formula & symmetry & method & m$_{n}$* parallel to the (001) plane [m₀] \\
\hline
NaAgThBr$_{6}$ & P-31c, trigonal & ML-r2SCAN+rVV10 & 16.6 \\
LuLa$_{3}$O$_{6}$ & R-3, rhombohedral & ML-r2SCAN & 0.64 \\
NaAg$_{2}$RhF$_{6}$ & R-3, rhombohedral & ML-r2SCAN & 0.69 \\
C12H24INaO6 & R-3 & ML-r2SCAN+rVV10 & 1.03 \\
SrVF$_{6}$ & R-3m, rhombohedral & ML-r2SCAN & 10.5 \\
CdSe (cadmium selenide) & I4/m, tetragonal & ML-r2SCAN+rVV10 & 0.173 \\
Cs$_{3}$La(AsO$_{4}$)$_{2}$ & P-3m1, trigonal & ML-r2SCAN & 0.46 \\
Fr$_{2}$RbZrOF$_{5}$ & I4mm, tetragonal & ML-r2SCAN & 0.47 \\